These calculated values have been blurred a little, so none is exact

{"compound": "HfZrO4", "space_group": "Pc", "system": "N_O-Y_Hf pair, an ordered alloy", "method": "approximate HSE06", "remark": "the host may rearrange around N_O–Y_Hf(+4); N_O–Y_Hf(+4) may not be converged", "+4/+3 level below the conduction band minimum [eV]": 4.91}